Estimates, from a fitted model

compound | ML-estimated E_g [electron volts]
Cs4CuSb2H12 2.5
Tl₃Ag₃SiSe₈ 1.3
KNi3H3Se4O17 3.7
Ir₃N₂O₃ 1.1
Cr₀.₆₂CuGa₀.₃₈O₂ 2.9
NdBeAsO 1.9
La2TiFe5Te2O18 2.1
Mo0.26Ti0.74S1.9Se0.1 0.45
Al₀.₁Ga₀.₇₅As₀.₉P₀.₂₅ 1.4
Cs₃K₅La₆Sb₂Se₁₆ 2.1
Sr₀.₉₄Ba₀.₀₆O [Fm-3m] 5.5
La₀.₉Mo₀.₁P [Fm-3m] 0.38
Eu0.04Mg0.96Te 3.0
SrSn₂O₄ 2.8
RbScP2S7 2.6
Sm₂Be₂SiO₇ 6.5
KLiMoO₄ 4.4
Ga₂CuO₄ 2.7
Y4Ti(SO)4 1.0
Ba₁.₄Sr₀.₆V₂ZnO₈ 3.2
HoErSe₃ 1.7
GdY2BiO6 3.3
SrLi₄(GaO₃)₂ 5.3
Pr(ScS2)3 1.8
CsV(NaS₂)₂ [Ama2] 2.1
Yb(YS₂)₂ 1.7
Zn0.4Cd2.6P2 0.79
FeSbTe₃ [P2₁2₁2₁] 0.19
Ca2V2Te2O11 3.2
La₀.₇Ga₀.₃TaO₄ 4.3
Ba₂Sb₂Se₅ 1.3
Ni(CO)₂ 2.6